Output of a DFT surrogate for materials that may not exist (not first-principles results):

ML-r2SCAN+rVV10 with HSE06 band edges predicts that cubic Cu3VS4(100) contacted by cubic Ir(100) (remark: this method failed a lab check) has a φBn of 0.78 eV.

ML-r2SCAN+rVV10 with HSE06 band edges predicts that orthorhombic Ca3GeO(121) contacted by monoclinic TaAs2(10-1) (remark: this method failed a lab check) has a φBn of 0.86 eV.

ML-r2SCAN+rVV10 with HSE06 band edges gives R-3m Bi3Se4(0001) on R-3m NaTmS2(10-14), fit 2 (remark: this method failed a lab check; 4f levels left out) a φBn of 2.06 eV.

ML-r2SCAN+rVV10 with HSE06 band edges gives orthorhombic Sb2S3(100) contacted by hexagonal Co(10-10) (remark: this method failed a lab check) a φBn of 0.80 eV.

ML-r2SCAN+rVV10 with HSE06 band edges gives trigonal B2O3(01-11) contacted by cubic SrTl(100) (remark: this method failed a lab check) a φBn of 2.07 eV.

ML-r2SCAN+rVV10 with HSE06 band edges predicts that orthorhombic CsPbBr3(010) contacted by fcc Cu(110), lattice match 2 (remark: this method failed a lab check) has a φBn of 0.67 eV.

ML-r2SCAN+rVV10 with HSE06 band edges predicts that monoclinic SrSiO3(11-1) contacted by fcc Ag(111) (remark: this method failed a lab check) has a φBn of 2.27 eV.

ML-r2SCAN+rVV10 with HSE06 band edges predicts that P63/mmc Zr2InN(0001) on P-4m2 AlInP2(001) [zincblende (100)] (remark: this method failed a lab check) has a φBn of 0.89 eV.